Machine-learning estimates, not calculations

{"compound": "cubic InP", "space_group": "F4̄3m, no. 216", "system": "phosphorus vacancy neighboring tantalum substituting for indium", "method": "ML-estimated HSE06", "complex binding energy (Ta_In²⁺ + V_P⁺ ⇌ (Ta_In-V_P)³⁺, energy released on pairing) [eV]": -0.42}
{"compound": "rhombohedral LaAlO₃", "system": "diffusion of interstitial tin, charge state +4", "method": "surrogate r2SCAN", "migration barrier [eV]": 2.16}